Within ML-r2SCAN+rVV10, amorphous Mo67Ca14Zr12Mg7 oxide (remark: a learned potential made the glass) is found to have a formation energy E_f of -2.61 eV per atom.
Within ML-r²SCAN, a-Ta₀.₅₆Co₀.₂₈Hf₀.₁₆ (remark: a learned potential made the glass) is found to have a formation energy E_f of 0.03 eV per atom.
non-crystalline C-H-Si (25 at.% H and 24 at.% Si, balance C, density 2.333 g/cm³) was studied in ML-r2SCAN+rVV10 (remark: a learned potential made the glass), where its formation energy E_f equals 0.24 eV per atom.
Within ML-r2SCAN+rVV10, amorphous Sb11Se50Ga39 (remark: a learned potential made the glass) is found to have a formation energy E_f of -0.50 eV per atom.